According to ML-HSE06, on the structure from r2SCAN+D4, InCr2ScK4S8 in C2 has an ε∞ (HSE06) of 5.14.